# Neural-network predictions for known or invented materials

* TaCr3 (space group #187), (Cr_Ta + Ta_Cr) defect complex, charge: 0: ML-r2SCAN formation energy of a pair of neighbouring anti-site defects 0.38 eV
* ordered HfIn0.5Ga0.5Ni4 (space group #65), (In_Ga + Ga_In) defect complex, charge: 0: ML-r2SCAN formation energy of a pair of neighbouring anti-site defects 0.05 eV
* MnPd4 (space group Im-3m), Pd and Mn on each other's sites, charge: 0: ML-r2SCAN formation energy of a pair of neighbouring anti-site defects 0.34 eV
* GeEuS2 (space group #166), (Eu_Ge + Ge_Eu) defect complex, charge: 0: ML-r²SCAN+rVV10 formation energy of a pair of neighbouring anti-site defects 0.84 eV
* Hf2Ge (space group I4/mcm), Ge and Hf on each other's sites, charge: 0: ML-r2SCAN formation energy of a pair of neighbouring anti-site defects 4.91 eV
* TiCuSi (space group #139), (Cu_Si + Si_Cu) defect complex, charge: 0: ML-r2SCAN formation energy of a pair of neighbouring anti-site defects 1.48 eV
* TbAg2Si2 (space group P4/nmm), Ag and Si on each other's sites, charge: 0: ML-r2SCAN formation energy of a pair of neighbouring anti-site defects 0.45 eV
* Cu3Si (tricopper silicide) (space group #221), (Cu_Si + Si_Cu) defect complex, charge: 0: ML-r2SCAN formation energy of a pair of neighbouring anti-site defects 0.53 eV
* MgGa2TiN4 (space group I-42m), Ga and Mg on each other's sites, charge: 0: ML-r2SCAN formation energy of a pair of neighbouring anti-site defects 0.28 eV
* Li2MgPd3O8 (space group #166), (Mg_Li + Li_Mg) defect complex, charge: 0: ML-r2SCAN formation energy of a pair of neighbouring anti-site defects 0.55 eV
* W8TcSi (space group #51), (Si_W + W_Si) defect complex, charge: 0: ML-r2SCAN formation energy of a pair of neighbouring anti-site defects 0.68 eV
* TaSbF10 (space group #2), (Ta_Sb + Sb_Ta) defect complex, charge: 0: ML-r²SCAN+rVV10 formation energy of a pair of neighbouring anti-site defects 0.25 eV
* SrMgAg2 (space group #51), (Ag_Mg + Mg_Ag) defect complex, charge: 0: ML-r2SCAN formation energy of a pair of neighbouring anti-site defects 0.33 eV
* WBe2C2 (space group P63/mmc), Be and C on each other's sites, charge: 0: ML-r2SCAN formation energy of a pair of neighbouring anti-site defects 5.35 eV
* LaPdAs (space group #198), (Pd_As + As_Pd) defect complex, charge: 0: ML-r2SCAN formation energy of a pair of neighbouring anti-site defects 2.02 eV
* Al12Sb5As2P5 (space group Cm), Al and As on each other's sites, charge: 0: ML-r²SCAN+rVV10 formation energy of a pair of neighbouring anti-site defects 2.87 eV